CCu2HoNi2 | ML-estimated electrical resistivity ρ | 29.4 μΩ cm